Estimates, from a fitted model

Columns: ML-estimated transverse speed of sound [km/s]; ML-estimated compression modulus [GPa]
Mn0.05Sn0.0348TeGe0.8352Sb0.08: 1.80, 34.5
Hg3Te2Cl1.2I0.8: 1.12, 22.8
Cu2.9Ag0.1SbSe4: 1.98, 62
Cr2Fe4O13Tl2: 2.74, 116
Fe2SO2: 3.02, 94
CuS2Sn: 2.27, 52
Ni2Sn2Zr: 2.35, 127